In place of calculations or measurements, all entries below give a machine-learned model's estimate of what the named method would yield. Some random noise has been added.

Turning to the F_i defect at the buried interface of Mo3Si (A15)-covered Si(111) (remark: an idealized interface), the ML-r2SCAN interfacial segregation energy amounts to about -0.5 eV.
Within the ML-r2SCAN approximation, the dopant segregation energy (positive if the dopant prefers the semiconductor interior to every interface site) for Zn occupying one Si site at an interface site in the Pd2Si/SiGe(110) stack (remark: an idealized interface) takes the value -1.22 eV.
For As substituting for Si at the interface that SiGe(110) forms with V (remark: an idealized interface), the interface segregation energy (referenced to the dopant inside the semiconductor, negative if the best interface site attracts it) at the ML-r2SCAN level of theory is -1.5 eV.
What does ML-r2SCAN give for the minimum segregation energy (interface minus semiconductor interior, at the most favourable site) of one Te atom in place of a host Si atom at the interface that Si3Ge(001) forms with amorphous Ga2O3 (remark: an idealized interface; a learned potential made the glass)? about -0.99 eV.
Q: What is the ML-r2SCAN segregation energy (negative when the best interface site is more stable than a site inside the semiconductor) for interstitial Co at the interface between Na and Si(110) (remark: an idealized interface)? A: -1.55 eV.
The predicted segregation energy (final minus initial energy as the dopant leaves the semiconductor interior for the best interface site) for the YGe/Si(110) heterointerface hosting interstitial O (remark: an idealized interface), using ML-r2SCAN, is -1.1 eV.
Applied to an extra vanadium atom between lattice sites at the SiGe(110) face beneath a layer of PdSi (MnP type) (remark: an idealized interface), ML-r2SCAN gives the interfacial dopant segregation energy as -2.0 eV.
Note that the ML-r2SCAN segregation energy (final minus initial energy as the dopant leaves the semiconductor interior for the best interface site) for the Co_i defect sitting between the Ta3Sn film and the Si(111) surface (remark: an idealized interface) is about -2.8 eV.
Result for a substitutional B atom at the plane of contact between TiAl2 and Si(001) (remark: an idealized interface), ML-r2SCAN level, energy of segregation (dopant at the optimal interface site minus dopant in the semiconductor): about -1.24 eV.
[ML-r2SCAN] The segregation energy (negative when the best interface site is more stable than a site inside the semiconductor) for a single In atom replacing Si at the plane of contact between Hf3Si2 and Si(111) (remark: an idealized interface) is -0.9 eV.
Going by ML-r2SCAN, the dopant segregation energy for Ni at an interstitial site located at the Si(110)/Zr5Te4 (relaxed from COD 8101423) boundary (remark: an idealized interface) should be about -3.0 eV.
For an interstitial Sc atom where V3Ge meets Ge(110) (remark: an idealized interface), the segregation energy (minimum dopant energy over interface sites minus its energy within the semiconductor) at the ML-r2SCAN level of theory is -2.6 eV.
The value we adopt for the ML-r2SCAN segregation energy (dopant energy at the best interface site minus that inside the semiconductor) of substitutional Te at the plane of contact between Nb3Rh and Si(001) (remark: an idealized interface) is about -1.1 eV.
In the case of a single Al interstitial at the interface of V on Si(110) (remark: an idealized interface), the segregation energy (energy change on moving the dopant from inside the semiconductor to its most stable interface site) from ML-r2SCAN is -2.45 eV.
Note that the ML-r2SCAN dopant segregation energy for the PdGe/Si(111) interface with vanadium at an interstitial site (remark: an idealized interface) is about -1.2 eV.
